Formula, Symmetry, System, Functional, Formation energy [eV]
Mo₂C, P3̄1m, "neutral Vac(Mo), at the Mo-rich extreme", ML-r²SCAN, 2.24
La8CoAs8Ir7, P4, "neutral La vacancy, La-rich", ML-r²SCAN, 4.39
C₁₄H₁₀CuN₂O₈, P1̄, "neutral Vac(O), at the O-rich extreme", ML-r²SCAN, 2.61
Na₂Po(PO₄)₂, C2/c, "neutral Vac(P), at the P-rich extreme", ML-r²SCAN, 11.40
Zr5Ge3, I4/mcm, "neutral Ge vacancy, Ge-rich", ML-r²SCAN, 3.52
YCo2Ge2, P4/nmm, "neutral Ge vacancy, Ge-rich", ML-r²SCAN, 2.11
ScNiZn, P6̄2m, "neutral Vac(Sc), at the Sc-rich extreme", ML-r²SCAN, 3.09
Ba₈Zr₅C₅, C2/m, "neutral Vac(C), at the C-rich extreme", ML-r²SCAN, 1.75
Sc12Ta6Mo3N19, R-3, "neutral N vacancy, N-rich", ML-r²SCAN, 1.92
NaSi₂AgTe₂S₃, P1̄, "neutral Vac(Ag), at the Ag-rich extreme", ML-r2SCAN+rVV10, 0.93
Ac₂PbO, P4/nmm, "neutral Vac(Ac), at the Ac-rich extreme", ML-r²SCAN, 3.17
TaAu, P4/nmm, "neutral Vac(Ta), at the Ta-rich extreme", ML-r²SCAN, 2.11
Hf4VN4, I4/m, "neutral V vacancy, V-rich", ML-r²SCAN, 1.71
SrMo₃O₁₀, P2₁/c, "neutral Vac(Mo), at the Mo-rich extreme", ML-r²SCAN, 11.08
Mg6Ga4Sn3Ge3, Amm2, "neutral Ge vacancy, Ge-rich", ML-r²SCAN, 0.57
Li₂RhBa₆, P4₂/mnm, "neutral Vac(Rh), at the Rh-rich extreme", ML-r²SCAN, 0.88
LaPt₂Ga₃, Cmcm, "neutral Vac(La), at the La-rich extreme", ML-r²SCAN, 3.61
Pt2HfGe, Cmcm, "neutral Hf vacancy, Hf-rich", ML-r²SCAN, 3.56
MnCoRhAs, F4̄3m, "neutral Vac(Rh), at the Rh-rich extreme", ML-r²SCAN, 0.43
BiAs₃O₉, Pnma, "neutral Vac(O), at the O-rich extreme", ML-r²SCAN, 2.18
SnGe2Si, Pc, "neutral Sn vacancy, Sn-rich", ML-r²SCAN, 2.75
CuO(PO4), P4/n, "neutral P vacancy, P-rich", ML-r2SCAN+U+rVV10, 10.98
Cs₃Bi₂Cu₃S₆, P2/c, "neutral Vac(S), at the S-rich extreme", ML-r2SCAN+rVV10, 1.94
MoIr₂Si₃, Pmc2₁, "neutral Vac(Mo), at the Mo-rich extreme", ML-r²SCAN, 2.36
Pt₃TiCo₂, Fd3̄m, "neutral Vac(Ti), at the Ti-rich extreme", ML-r²SCAN, 3.58
La₂O₃, Ia3̄, "neutral Vac(O), at the O-rich extreme", ML-r²SCAN, 6.65
Mg₂Al₂Se₅, P3̄m1, "neutral Vac(Se), at the Se-rich extreme", ML-r²SCAN, 2.62
Ra₂HgO₂Br₂, C2/m, "neutral Vac(Br), at the Br-rich extreme", ML-r2SCAN+rVV10, 3.80
K2ZnTe2, Ibam, "neutral Te vacancy, Te-rich", ML-r2SCAN+rVV10, 3.11
Ti₃In₄, I4/mmm, "neutral Vac(Ti), at the Ti-rich extreme", ML-r²SCAN, 1.32
CaFe2O4-type SrY₂O₄, -, "neutral Vac(Y), at the Y-rich extreme", ML-r²SCAN, 13.36
Ag₂InSiTe₂Se₂, C2, "neutral Vac(Ag), at the Ag-rich extreme", ML-r2SCAN+rVV10, 0.19